Estimated by a model fitted to DFT

formula; theory; ideal work of separation (W_sep) [J/m2]
P-3m1 Ag2F(10-10)/Im-3m Fe(110) interface; surrogate r²SCAN+rVV10; 2.13